Machine-learning estimates for materials that may not exist (not calculations)

LiAuGe2Cl6 (R-3) / ML-r²SCAN / predicted energy band gap 3.76 eV
Sr2MnO3 (C2/c), (10-1) surface / ML-r2SCAN+U / ionisation energy 2.98 eV
Ga2SiSe (I-42d), selenium antisite on the gallium site (Se_{Ga}) / ML-HSE (remark: further charges may be stable) / (-/0) charge transition level above the VBM 0.58 eV
ThRu4As10P2 (C2/m), temperature: 300 / ML-r²SCAN / isotopically pure average lattice thermal conductivity at 300 K (r2SCAN, BTE) 4.8 W m⁻¹ K⁻¹
K3UTe4 (P2/c), U on Te's site / ML-r2SCAN+rVV10 with HSE06 band edges (remark: further charges may be stable) / (0/+) charge transition level above the VBM 0.97 eV
Li2Hf3Te7 (R3), (21-31) surface / ML-RPBE / RPBE ΔE_ads(*H) 0.43 eV
Mg3Hg2PdIn3 (P-62m) / ML-r²SCAN / shear elastic modulus 19.7 GPa
Sc17Ir6VO36 (P1) / ML-r²SCAN / ΔH_f -3.01 eV atom⁻¹
Pb (001) coating on SiO2 (0001) (quartz type) / ML-r2SCAN+rVV10 (remark: this method failed a lab check) / interface separation energy 0.21 J m-2
Cu2ZnSiS4 (P-62m) / ML-r2SCAN+rVV10 / ΔH_f -0.63 eV atom⁻¹
amorphous indium zirconium gallium oxide (In0.44Zr0.28Ga0.28O1.64) / ML-r²SCAN (remark: a learned potential made the glass) / static relative permittivity ε_r 16.8
InZr2S4 (C2/m) / ML-GGA-PBEsol / intrinsic resistivity at 300 K 109 micro-ohm cm
largely disordered Tl3Zr/a-ZrO2, interfacial oxygen 4.5 nm⁻² / ML-r²SCAN (remark: a learned potential made the glass; this method failed a lab check) / effective work function 3.97 eV
Cs6Cr2O7 (P31m) / ML-HSE / ε_inf 3.10
La4IrCu (P21/m) / ML-r²SCAN / bulk modulus K 39.8 GPa
Y2MgTe3 (R-3c) / ML-r2SCAN+rVV10 / bulk modulus K 56 GPa